Estimated by a model fitted to DFT

Task: estimate the ML-predicted HSE06 result for substitutional niobium on the aluminum site neighboring a nitrogen vacancy (Nb_Al–V_N) in 2H-aluminum nitride.
Answer: binding energy (positive if they attract) (Nb_Al(+2) + v_N(+1) → Nb_Al–v_N(+3)) -0.79 eV

Task: estimate the ML-estimated HSE06 result for S on Ge's site next to interstitial Cl in diamond-cubic Ge in Fd-3m.
Answer: binding energy (positive if they attract) (between neutral defects) 1.64 eV